# Approximate values from a learned model for possibly hypothetical materials (not simulated directly)

ML-r²SCAN+rVV10 and r²SCAN gives Sr7Mg3Mn14P16 (P-4) a hole–LO-phonon Fröhlich coupling α$_h$ of 1.24.